Neural-network predictions for known or invented materials (not simulated directly)

| formula | symmetry | system | functional | remark | energy of defect formation with the Fermi level at the gap centre [eV] |
|---|---|---|---|---|---|
| La4Si2O7Se3 | I41/amd, tetragonal | Bi(Si) defect, at the chemical potential limit most favorable to the defect | ML-r²SCAN with HSE06 band edges | further charges may be stable | 2.1 |
| RbRaAs | Pnma, orthorhombic | Ra(As) defect, at the chemical potential limit most favorable to the defect | ML-r²SCAN with HSE06 band edges | further charges may be stable | 1.8 |